{"compound": "Ti8Zn7GaGe16", "space_group": "Imm2, #44", "method": "ML-DFT (r2SCAN)", "total solar absorptance of an opaque surface [%]": 43}
{"compound": "AgV2Br8", "space_group": "C2/m, #12", "method": "ML-r2SCAN+U+rVV10", "density [g/cm^3]": 4.2}
{"compound": "In2TeS", "space_group": "Cm, #8", "method": "ML-r2SCAN+rVV10", "mean atomic volume [Å³/atom]": 31}
{"compound": "Ca2SnO4 (calcium orthostannate)", "space_group": "Imma, #74", "method": "ML-DFT (r2SCAN)", "maximum polar LO phonon wavenumber [cm⁻¹]": 658}